Machine-learning estimates, not calculations

- orthorhombic Ca₂SiO₄ (100) deposited on trigonal MgAl₂C₂ (101̄1): ML-predicted r²SCAN+rVV10 work of separation per unit area 1.5 J/m²
- Pm-3m VRh3(111) on P63/mcm Ta5N6(0001): ML-predicted r²SCAN+rVV10 work of separation per unit area 3.3 J/m²
- hexagonal WC (101̄0) deposited on tetragonal V₈N (100): ML-predicted r²SCAN+rVV10 work of separation per unit area 6.9 J/m²
- orthorhombic Bi₂SiO₅ (100) deposited on orthorhombic antiperovskite Ba₃GeO (010): ML-predicted r²SCAN+rVV10 work of separation per unit area 1.3 J/m²
- rhombohedral RbLaS₂ (101̄4) deposited on antifluorite Mg₂Si (110): ML-predicted r²SCAN+rVV10 work of separation per unit area 0.8 J/m²
- I4/mmm La2BiO2(101) on Pnma Cr3C(011): ML-predicted r²SCAN+rVV10 work of separation per unit area 2.4 J/m²
- I4/mcm W2B(101) on Fm-3m BaS(100): ML-predicted r²SCAN+rVV10 (remark: this method failed a lab check: work of separation) work of separation per unit area 1.5 J/m²
- fcc Cu (111) deposited on B2 VTc (110): ML-predicted r²SCAN+rVV10 work of separation per unit area 4 J/m²